Values estimated by a neural network for real and hypothetical materials

Ba<sub>2</sub>H<sub>3</sub>F in P-3m1, #164 was studied in ML-DFT-r2SCAN, where its transverse acoustic velocity equals 2.13 km s⁻¹. Within ML-DFT-r2SCAN, Ni2DyP2 in No. 139 is found to have a transverse acoustic velocity of 3.37 km s⁻¹. Within ML-r²SCAN+rVV10, Pt<sub>2</sub>Se in Pm-3n, #223 is found to have a transverse acoustic velocity of 1.69 km s⁻¹. Within ML-r²SCAN+U, Ca2ZrNbCoO8 in Fm-3m is found to have a transverse acoustic velocity of 4.70 km s⁻¹. Within ML-DFT-r2SCAN, Sc<sub>4</sub>CoNb<sub>3</sub> in P4/mmm, #123 is found to have a transverse acoustic velocity of 2.48 km s⁻¹. Within ML-DFT-r2SCAN, Sn3PdCu2 in P4/mmm is found to have a transverse acoustic velocity of 1.66 km s⁻¹. Within ML-DFT-r2SCAN, CaYAuSi<sub>3</sub> in Fmmm, #69 is found to have a transverse acoustic velocity of 3.26 km s⁻¹. YF<sub>7</sub> in Fm-3m, #225 was studied in ML-DFT-r2SCAN, where its transverse acoustic velocity equals 2.35 km s⁻¹. MnNi<sub>4</sub>Zn<sub>5</sub> in P4/mmm, #123 was studied in ML-DFT-r2SCAN, where its transverse acoustic velocity equals 2.58 km s⁻¹. RbAs in P2<sub>1</sub>2<sub>1</sub>2<sub>1</sub>, #19 was studied in ML-r²SCAN+rVV10, where its transverse acoustic velocity equals 1.42 km s⁻¹. Within ML-DFT-r2SCAN, CaNb2O3(VO4)2 in C2/c is found to have a transverse acoustic velocity of 3.53 km s⁻¹. Hf<sub>2</sub>TeSO<sub>2</sub> in P-6m2, #187 was studied in ML-r²SCAN+rVV10, where its transverse acoustic velocity equals 2.51 km s⁻¹. Within ML-DFT-r2SCAN, TiTa<sub>6</sub>Mo<sub>2</sub> in Pm, #6 is found to have a transverse acoustic velocity of 2.19 km s⁻¹. Y<sub>4</sub>CuAg<sub>3</sub> in P4/mmm, #123 was studied in ML-DFT-r2SCAN, where its transverse acoustic velocity equals 2.17 km s⁻¹. Sc<sub>2</sub>Ta<sub>3</sub>PW<sub>6</sub>C<sub>6</sub> in Pmm2, #25 was studied in ML-DFT-r2SCAN, where its transverse acoustic velocity equals 3.60 km s⁻¹. Within ML-DFT-r2SCAN, CrTiZnAu in Pmmm, #47 is found to have a transverse acoustic velocity of 2.38 km s⁻¹. Within ML-DFT-r2SCAN, Pb<sub>3</sub>LaRhO<sub>6</sub> in R-3c, #167 is found to have a transverse acoustic velocity of 1.81 km s⁻¹. Within ML-DFT-r2SCAN, TaMnPt<sub>2</sub> in I4/mmm, #139 is found to have a transverse acoustic velocity of 2.55 km s⁻¹. Within ML-DFT-r2SCAN, Ca<sub>3</sub>IrPd<sub>2</sub>Sn<sub>3</sub> in P-62m, #189 is found to have a transverse acoustic velocity of 2.00 km s⁻¹. Within ML-r²SCAN+rVV10, Ge<sub>8</sub>H<sub>12</sub>I<sub>2</sub> in C2/c, #15 is found to have a transverse acoustic velocity of 1.32 km s⁻¹. TaNi<sub>2</sub>Te<sub>2</sub>S in P2<sub>1</sub>/m, #11 was studied in ML-r²SCAN+rVV10, where its transverse acoustic velocity equals 1.59 km s⁻¹. Zn<sub>3</sub>Bi<sub>5</sub>Se<sub>8</sub>O<sub>3</sub> in P6<sub>3</sub>mc, #186 was studied in ML-DFT-r2SCAN, where its transverse acoustic velocity equals 1.63 km s⁻¹. Within ML-r²SCAN+rVV10, CaHfSb in P4/nmm, #129 is found to have a transverse acoustic velocity of 2.39 km s⁻¹. Within ML-DFT-r2SCAN, Mn3ReNb4 in Pm is found to have a transverse acoustic velocity of 2.76 km s⁻¹. Ti6Au2In in P21/c was studied in ML-DFT-r2SCAN, where its transverse acoustic velocity equals 2.52 km s⁻¹. Zr<sub>2</sub>CoGe<sub>3</sub> in Pbcm, #57 was studied in ML-DFT-r2SCAN, where its transverse acoustic velocity equals 3.27 km s⁻¹. Sr<sub>2</sub>Sb<sub>2</sub>O<sub>7</sub> (strontium pyroantimonate) in Fd-3m, #227 was studied in ML-DFT-r2SCAN, where its transverse acoustic velocity equals 4.01 km s⁻¹. C<sub>14</sub>H<sub>14</sub>Cl<sub>2</sub>CuBr<sub>2</sub>O<sub>2</sub> in P-1, #2 was studied in ML-r²SCAN+rVV10, where its transverse acoustic velocity equals 1.65 km s⁻¹. YTe<sub>2</sub> in P4/nmm, #129 was studied in ML-r²SCAN+rVV10, where its transverse acoustic velocity equals 2.06 km s⁻¹. AmZnSbO in P4/nmm, #129 was studied in ML-DFT-r2SCAN, where its transverse acoustic velocity equals 1.64 km s⁻¹. Within ML-r²SCAN+U, Ca<sub>2</sub>MnSeO<sub>6</sub> in C2/c, #15 is found to have a transverse acoustic velocity of 3.71 km s⁻¹. NaCaSc<sub>3</sub>Ga<sub>2</sub>N<sub>6</sub> in Fmmm, #69 was studied in ML-DFT-r2SCAN, where its transverse acoustic velocity equals 4.71 km s⁻¹.